- triclinic cerium ultraphosphate: ML-r2SCAN+U Poisson ratio 0.230
- La3Pd2AuZn3 (space group P-62m): ML-DFT-r2SCAN Poisson ratio 0.360
- monoclinic Tc3Pr2B6 (space group C2/c): ML-DFT-r2SCAN Poisson ratio 0.275
- rhombohedral HfPb2O4 (space group R-3m): ML-r2SCAN+U Poisson ratio 0.326
- rhombohedral MoV3Tl2Nb2K2 (space group R-3m): ML-DFT-r2SCAN Poisson ratio 0.296
- tetragonal InZnLa6 (space group I4/mmm): ML-DFT-r2SCAN Poisson ratio 0.260
- V5FeAs2 (space group I4/mcm): ML-DFT-r2SCAN Poisson ratio 0.235
- monoclinic SnPt4Sb3 (space group Pm): ML-DFT-r2SCAN Poisson ratio 0.361
- tetragonal Bi2ScLiCs2 (space group P-4): ML-r2SCAN+rVV10 Poisson ratio 0.275
- hexagonal Al11InS17 (space group P63/mmc): ML-DFT-r2SCAN Poisson ratio 0.262
- cubic Fe6Mn2Se7O (space group P-43m): ML-DFT-r2SCAN Poisson ratio 0.310
- rhombohedral PtZn3Li6Ba10 (space group R-3): ML-DFT-r2SCAN Poisson ratio 0.291